Estimated by a model fitted to DFT

Within ML-estimated r2SCAN+rVV10, orthorhombic LiC(101) deposited on tetragonal CuGaS₂(101) is found to have a work of separation of 0.52 J/m². trigonal Ag₂F(10-10) deposited on orthorhombic RuP₂(101) was studied in ML-estimated r2SCAN+rVV10 (remark: this method failed a lab check: work of separation), where its work of separation equals 1.79 J/m². tetragonal ZnSnP₂(100) deposited on tetragonal BaSrTi₂O₆(110) [perovskite (100)] was studied in ML-estimated r2SCAN+rVV10, where its work of separation equals 0.55 J/m². Within ML-estimated r2SCAN+rVV10, cubic ZrRu(100) deposited on orthorhombic SrY₂O₄(001) (remark: this method failed a lab check: work of separation) is found to have a work of separation of 2.06 J/m².